Surrogate-model predictions

compound, theory, work of interfacial separation [J m⁻²]
YbHg (110) (Pm-3m)/Ag2F (01-11) (P-3m1) junction, ML-predicted r2SCAN+rVV10, 2.7
Fm-3m Au(100) on Cmcm ZrGe2(010), ML-predicted r2SCAN+rVV10, 2.7